None of the values below was calculated or measured; each is a machine-learned estimate of what the named method would yield. Some random noise has been added.

ML-r2SCAN | Zn at an interstitial site at the interface that Ge(111) forms with W (remark: an idealized interface) | dopant segregation energy | -2.2 eV
In ML-r2SCAN, the segregation energy (energy change on moving the dopant from inside the semiconductor to its most stable interface site) associated with Te substituting for Si at the Si(111) face beneath a layer of Mo (bcc) (remark: an idealized interface) is about -2.1 eV.
For the dopant segregation energy for an interstitial vanadium atom at the interface between Hf5Ge3 (Mn5Si3 type) and Si(111) (remark: an idealized interface), the ML-r2SCAN value is -2.23 eV.
Q: What is the ML-r2SCAN solute segregation energy (energy with the dopant at its preferred interface site less that with it in the semiconductor) for a substitutional Sb atom at an interface site in the Ir2Si/Si(110) stack (remark: an idealized interface)? A: -1.22 eV.
[ML-r2SCAN] The dopant segregation energy (best interface site relative to the semiconductor interior, negative if the interface is preferred) for the Gd/Si(001) heterointerface hosting a single Mn interstitial (remark: an idealized interface) is -2.94 eV.
For the Ru_i defect located at the Si(001)/Hf3Si2 (U3Si2 type) boundary (remark: an idealized interface), ML-r2SCAN gives the solute segregation energy (energy with the dopant at its preferred interface site less that with it in the semiconductor) as -2.16 eV.
Estimated bulk-to-interface transfer energy (dopant energy at the best interface site minus that in the semiconductor) for an interstitial Nb atom sitting between the Sc (hcp) film and the Ge(110) surface (remark: an idealized interface) (ML-r2SCAN): about -2.48 eV.
We report the ML-r2SCAN best-site segregation energy for an interstitial N atom placed at the Hf5Ge3-on-Si(001) interface (remark: an idealized interface) as -1.85 eV.
In ML-r2SCAN, the segregation energy (dopant energy at the best interface site minus that inside the semiconductor) associated with the Gd/Si(001) interface with Te occupying one Si site (remark: an idealized interface) is -3.61 eV.
Checked the ML-r2SCAN segregation energy for an interstitial O atom located at the Si(111)/Mo8P5 boundary (remark: an idealized interface) and got about -0.8 eV.
For the interface segregation energy (referenced to the dopant inside the semiconductor, negative if the best interface site attracts it) for Ge substituting for Si placed at the IrO2-on-Si(001) interface (remark: an idealized interface), the ML-r2SCAN value is 0.0 eV.
The ML-r2SCAN result for the segregation energy (energy change on moving the dopant from inside the semiconductor to its most stable interface site) of a single vanadium interstitial placed at the CaGe-on-Ge(110) interface (remark: an idealized interface) is about -1.07 eV.
The short answer is that the ML-r2SCAN segregation energy (dopant energy at the best interface site minus that inside the semiconductor) for one Be atom in place of a host Si atom at the junction of PdSi and SiGe(110) (remark: an idealized interface) is -1.2 eV.
Our ML-r2SCAN estimate of the interface segregation energy (referenced to the dopant inside the semiconductor, negative if the best interface site attracts it) for an extra Na atom between lattice sites located at the Si(110)/Mg (hcp) boundary (remark: an idealized interface) is -0.8 eV.
